Output of a DFT surrogate for real and hypothetical materials (not simulated directly)

[ML-r2SCAN] Co₃Ga₂Sn₂ (space group Immm): ω_p = 3.68 eV
[ML-r2SCAN] YZr₅ (space group Amm2): ω_p = 2.87 eV
[ML-r2SCAN] BaLi2Al2 (space group Fddd): ω_p = 1.76 eV
[ML-r2SCAN] WGa₄Pt (space group P31m): ω_p = 4.02 eV
[ML-r2SCAN] Ca₂Ag₄Al₃ (space group Cmce): ω_p = 4.09 eV
[ML-r2SCAN] Nb₂Sn₁₆In (space group R3m): ω_p = 2.31 eV
[an ML model of the bands' velocities (r²SCAN, with PBEsol's spin-orbit correction)] Pd₃AuNi₈ (space group R3̄): unscreened plasma frequency ω_p from the r²SCAN functional = 4.86 eV
[ML-r2SCAN] Sr4Pd2Cu (space group Cm): ω_p = 2.45 eV
[ML-r2SCAN] Li₄TeAsPd₈ (space group Im3̄): ω_p = 3.33 eV
[ML-r2SCAN] YPdCaSn (space group F4̄3m): ω_p = 4.63 eV
[ML-r2SCAN] Mn4CoSn15Ge13 (space group P3): ω_p = 1.85 eV
[ML-r2SCAN] LiV₇O₁₆ (space group P6̄2m): ω_p = 1.06 eV